Surrogate-model predictions

interface between Fe(110) and β-gallia-structured Ga2O3(100); ML-r2SCAN+rVV10 (remark: this method failed a lab check: a work of adhesion's change between two substrates); work of separation 1.4 J/m^2
α-Co2Si(101)/rhombohedral MoS2(0001); ML-r2SCAN+rVV10 (remark: this method failed a lab check: work of separation); work of separation 1.7 J/m^2
tetragonal ZrSiS(001)/rhombohedral GeTe(11-20); ML-r2SCAN+rVV10 (remark: this method failed a lab check: work of separation); work of separation 0.4 J/m^2
cubic NiAl(110)/cubic Laves phase LuIr2(110); ML-r2SCAN+rVV10; work of separation 3.6 J/m^2